Surrogate-model predictions

crystal, functional, remark, work of separation [J/m²]
interface between Pd (111) and LiTaO3 (11−20), estimated r2SCAN+rVV10, this method failed a lab check: a work of adhesion's change between two substrates, 1.16
C54 RuAl2 (001) covered by cubic PbTe (111), estimated r2SCAN+rVV10, -, 1.01